None of the values below was calculated or measured; each is a machine-learned estimate of what the named method would yield. Some random noise has been added.

For a defect pair in HfSiO4 with one C atom in an interstitial position next to one Pd atom in an interstitial position, we find the ML-estimated HSE06 pair binding strength (energy by which the neutral pair lies below its separate neutral constituents) to be about 4.5 eV.
Q: What is the ML-estimated HSE06 capture energy (drop in energy on adding one neutral interstitial to the neutral cluster) for silicon containing the Mn_i defect attached to the vacancy-centred ZnV cluster? A: 2.8 eV.
The relaxed work of separation (cost per unit area of detaching the film, with the impurity on the more favourable face) obtained with ML-estimated r2SCAN for the interface between Al(111) and B-ended aluminium diboride-type VB2(0001) containing B impurities at 1.1e15 cm⁻² (remark: not checked against measurements) is 1.5 J/m2.
We consider one Nb atom in an interstitial position at the interface of V3Pd on Si(111) (remark: an idealized interface), for which the ML-estimated r2SCAN interface segregation energy (referenced to the dopant inside the semiconductor, negative if the best interface site attracts it) is -2.58 eV.
What does ML-estimated HSE06 give for the total vacancy-dopant binding energy of a vacancy decorated with one Sn and two Al on adjacent substitutional sites in germanium (remark: all defects neutral)? about 1.8 eV.
With the ML-estimated r2SCAN+rVV10 functional, the work of adhesion (energy per area to part the interface into relaxed surfaces, leaving the impurity where the energy is lower) for the W(110)/molybdenum disilicide-type WSi2(101) interface with a sheet density of 1.4e15 Mn atoms per cm² (remark: this method has passed no lab check, and failed one on pairs that react) works out to 5.46 J/m².
Modelling the Nb_i defect next to Co at a site normally held by W in WSe2 (P63/mmc) (remark: all defects neutral) with ML-estimated HSE06, one finds that the defect-defect binding energy is 4.3 eV.
For reference, the ML-estimated HSE06 defect-pair binding energy (all species neutral, positive for attraction) for one Ti atom in place of a host Hf atom as a nearest neighbour of Mo at an interstitial site in HfSiO4 (I41/amd) is 2.4 eV.
For the neutral binding energy (referenced to the two isolated neutral defects, positive if pairing is favoured) of the P_C substitutional defect with an extra F atom between lattice sites as its nearest neighbour in C, ML-estimated HSE06 yields about 4.21 eV.
